Learned estimates of DFT results for possibly hypothetical materials (not calculations).

When amorphous Ba51Si49 oxynitride with 5% N is calculated with ML-r2SCAN+rVV10 (remark: a learned potential made the glass), the density is 4.33 g/cm^3. We ran ML-r2SCAN meta-GGA on Gd2Pd(SeO3)4 (space group P21/c) and found that its mh* is 10.0 m0. When NaCaHgAlS₄ (space group Pc, monoclinic) (temp. 300 K) is calculated with ML-r2SCAN meta-GGA, the isotope-pure lattice thermal conductivity (LTC) is 0.77 W m⁻¹ K⁻¹. We ran ML-HSE06 hybrid DFT on Na2Al5C6 (space group R-3m) and found that its predicted Eg is 0.00 eV.